Estimates, from a fitted model

Columns: ML-estimated linear thermal expansion coefficient [10⁻⁶/K]; ML-estimated mean atomic volume [Å³ per atom]; ML-estimated Debye temperature Θ_D [kelvins]
AgCr(SiO$_{3}$)$_{2}$: 6.8, 10.98, 539
K2RbGdF6: 25, 19.56, 260
Na$_{0.98}$In$_{0.57}$Co$_{0.43}$O$_{2}$: 12, 10.99, 497
CaSi7P10: 7.5, 19.66, 439
Ba$_{2}$DyTaO$_{6}$: 7.0, 15.15, 422
Al$_{2}$S$_{9}$W$_{3}$Se$_{3}$: 15, 25.2, 179
NaZr$_{2}$InO$_{6}$: 9, 12.46, 506
Pb$_{0.96}$Cd$_{0.04}$Te: 20, 33.2, 167
Ru0.75Rh0.25: 7.0, 13.55, 515
PdNa: 26, 18.25, 242
Lu$_{1.98}$Yb$_{0.02}$O$_{3}$: 7.8, 14.09, 388
Cu1.91Zn0.09O: 1.9, 12.95, 208
HoAsS4: 11, 23.2, 255
InAl3: 23, 19.04, 279
Zr$_{7}$Ga$_{9}$Mo$_{6}$Os$_{2}$: 9, 17.01, 339
Ga$_{3}$H$_{2}$Cl$_{11}$: 28, 26.4, 157